Surrogate-model predictions

## ferroelectric orthorhombic hafnium(IV) oxide, vacancy-N pair (Vac_Hf–N_O)
ML-estimated HSE06 results
remark: shallow levels aren't counted
(−3/−1) defect level above the top of the valence band: 2.95 eV

## α-Al2O3 in R-3c, Te on O's site next to Zr on Al's site
ML-estimated HSE06 results
remark: shallow levels aren't counted
(+4/+5) defect level above the top of the valence band: 0.2 eV

## 2H-tungsten(IV) selenide in No. 194, Mn-N pair (Mn_i–N_Se)
ML-estimated HSE06 results
remark: shallow levels aren't counted
(0/+1) defect level above the top of the valence band: 1.24 eV

## monoclinic zirconium(IV) oxide, vacancy-Se pair (Vac_O–Se_O)
ML-estimated HSE06 results
remark: shallow levels aren't counted
(+2/+4) defect level above the top of the valence band: 1.32 eV

## hafnium(IV) silicate (HfSiO4) in No. 141, Sn-Al pair (Sn_Hf–Al_Si)
ML-HSE06 results
remark: shallow levels aren't counted
(−1/0) defect level above the top of the valence band: 0.68 eV

## diamond (carbon), Al-Ag pair (Al_C–Ag_C)
surrogate HSE06 results
remark: shallow levels aren't counted
(+1/+2) defect level above the top of the valence band: 0.48 eV

## monoclinic gallium sesquioxide, Cu-C pair (Cu_Ga–C_O)
ML-predicted HSE06 results
remark: shallow levels aren't counted
(+1/+2) defect level above the top of the valence band: 3.1 eV

## zinc-blende GaP in F-43m, Ta on Ga's site next to Zn on Ga's site
ML-HSE06 results
remark: shallow levels aren't counted
(−1/0) defect level above the top of the valence band: 1.65 eV

## zinc-blende aluminium arsenide in No. 216, Fe-Fe pair (Fe_i–Fe_Al)
ML-predicted HSE06 results
remark: shallow levels aren't counted
(−1/0) defect level above the top of the valence band: 1.52 eV

## hexagonal La2O3 in P-3m1, interstitial H next to interstitial Ni
surrogate HSE06 results
remark: shallow levels aren't counted
(−2/−1) defect level above the top of the valence band: 5.13 eV

## 4H-carborundum in No. 186, H-Na pair (H_i–Na_C)
ML-predicted HSE06 results
remark: shallow levels aren't counted
(0/+1) defect level above the top of the valence band: 1.05 eV

## MgO in Fm-3m, interstitial C next to interstitial Fe
ML-predicted HSE06 results
remark: shallow levels aren't counted
(−1/0) defect level above the top of the valence band: 5.06 eV

## hafnium zirconate (HfZrO4) in No. 7, Ti-Ta pair (Ti_Zr–Ta_Hf), ordered arrangement of the alloy atoms
ML-HSE06 results
remark: shallow levels aren't counted
(−4/−2) defect level above the top of the valence band: 5.27 eV

## tetragonal rutile tin(IV) oxide, K-Ca pair (K_Sn–Ca_Sn)
surrogate HSE06 results
remark: shallow levels aren't counted
(−3/−2) defect level above the top of the valence band: 1.85 eV

## rutile titanium(IV) oxide in No. 136, Zr-Y pair (Zr_Ti–Y_Ti)
ML-estimated HSE06 results
remark: shallow levels aren't counted
(0/+1) defect level above the top of the valence band: 0.36 eV

## alpha-quartz SiO2 in P3221, Ge on Si's site next to interstitial Be
ML-estimated HSE06 results
remark: shallow levels aren't counted
(+1/+2) defect level above the top of the valence band: 3.9 eV

## c-elemental silicon, F-B pair (F_Si–B_Si)
estimated HSE06 results
remark: shallow levels aren't counted
(0/+1) defect level above the top of the valence band: 0.75 eV

## 2H-WS2 in P63/mmc, Mg on W's site next to Ta on W's site
estimated HSE06 results
remark: shallow levels aren't counted
(−1/0) defect level above the top of the valence band: 0.12 eV

## ceria (CeO2) in Fm-3m, Sc on Ce's site next to interstitial Mn
surrogate HSE06 results
remark: shallow levels aren't counted
(+4/+5) defect level above the top of the valence band: 0.5 eV

## disilicon dinitride oxide (Si2N2O) in No. 36, vacancy-Ta pair (Vac_Si–Ta_Si)
estimated HSE06 results
remark: shallow levels aren't counted
(−4/−3) defect level above the top of the valence band: 6.34 eV

## 2H-MoS2 in P63/mmc, Ga on Mo's site next to a vacancy of Mo
surrogate HSE06 results
remark: shallow levels aren't counted
(−1/0) defect level above the top of the valence band: 0.29 eV

## beta-trisilicon tetranitride in No. 176, Zr-B pair (Zr_Si–B_Si)
estimated HSE06 results
remark: shallow levels aren't counted
(−3/−2) defect level above the top of the valence band: 5.59 eV

## wurtzite zinc monoxide, Li-vacancy pair (Li_i–Vac_Zn)
surrogate HSE06 results
remark: shallow levels aren't counted
(−1/0) defect level above the top of the valence band: 0.41 eV

## alpha-quartz germanium(IV) oxide, La-Cu pair (La_Ge–Cu_Ge)
ML-HSE06 results
remark: shallow levels aren't counted
(0/+1) defect level above the top of the valence band: 1.43 eV

## bixbyite diindium trioxide in No. 206, Be-Ge pair (Be_i–Ge_In)
estimated HSE06 results
remark: shallow levels aren't counted
(+1/+3) defect level above the top of the valence band: 2.51 eV

## cuprite red copper oxide, Cl-Re pair (Cl_i–Re_Cu)
estimated HSE06 results
remark: shallow levels aren't counted
(0/+1) defect level above the top of the valence band: 1.1 eV

## cubic boron monoarsenide in No. 216, Si-P pair (Si_As–P_B)
ML-estimated HSE06 results
remark: shallow levels aren't counted
(−1/0) defect level above the top of the valence band: 1.82 eV

## indium gallium zinc oxide (InGaZnO4) in No. 10, vacancy-Y pair (Vac_Zn–Y_In), ordered arrangement of the alloy atoms
surrogate HSE06 results
remark: shallow levels aren't counted
(0/+1) defect level above the top of the valence band: 1.14 eV

## hexagonal gallium mononitride, La-C pair (La_Ga–C_Ga)
estimated HSE06 results
remark: shallow levels aren't counted
(0/+1) defect level above the top of the valence band: 3.03 eV

## CaF2 in Fm-3m, In on Ca's site next to a vacancy of F
ML-estimated HSE06 results
remark: shallow levels aren't counted
(+1/+2) defect level above the top of the valence band: 6.27 eV

## c-boron nitride, Fe-Re pair (Fe_i–Re_B)
estimated HSE06 results
remark: shallow levels aren't counted
(+2/+3) defect level above the top of the valence band: 1.33 eV

## wurtzite aluminium nitride, N-Ca pair (N_i–Ca_Al)
surrogate HSE06 results
remark: shallow levels aren't counted
(0/+1) defect level above the top of the valence band: 1.22 eV